1. BaY$_{2}$O$_{4}$ (space group Pnma), neutral O monovacancy (V$_\text{O}$), O-rich: ML-r²SCAN change of net moment 0.00 μB
2. Mg$_{3}$Ge (space group I-4), neutral Mg monovacancy (V$_\text{Mg}$), Mg-rich: ML-r²SCAN change of net moment 0.00 μB
3. ZnNiGa (space group P-62m), neutral Ni monovacancy (V$_\text{Ni}$), Ni-rich: ML-r²SCAN change of net moment 0.00 μB
4. NbMnRu2 (space group Fm-3m), neutral Nb vacancy, Nb-rich: ML-r²SCAN change of net moment 0.01 μB
5. V$_{5}$Ge$_{3}$O$_{20}$ (space group P1), neutral Ge monovacancy (v$_\text{Ge}$), Ge-rich: ML-r²SCAN+U change of net moment -0.08 μB
6. MgRh$_{2}$ (space group Fd-3m), neutral Rh monovacancy (V$_\text{Rh}$), Rh-rich: ML-r²SCAN change of net moment -0.01 μB
7. K$_{3}$Zn(NO$_{3}$)Cl$_{4}$ (space group Pnma), neutral Zn monovacancy (V$_\text{Zn}$), Zn-rich: ML-r²SCAN change of net moment 0.18 μB
8. Ba$_{3}$SeS$_{3}$ (space group P-1), neutral Ba monovacancy (V$_\text{Ba}$), Ba-rich: ML-r²SCAN change of net moment 0.15 μB